MgSnAsP in Cc, no. 9, (021) face by ML-r2SCAN meta-GGA -> surface energy γ 0.78 J/m^2
RbNa$_5$O$_3$ in R$\bar{3}$, no. 148, (11$\bar{2}$0) face by ML-r2SCAN meta-GGA -> surface energy γ 0.44 J/m^2
Bi$_2$W$_3$O$_{12}$ in Pba2, no. 32, (111) face by ML-r2SCAN meta-GGA -> surface energy γ 0.54 J/m^2
SrAu$_2$SiS$_4$ in I222, no. 23, (001) face by ML-r2SCAN meta-GGA -> surface energy γ 0.22 J/m^2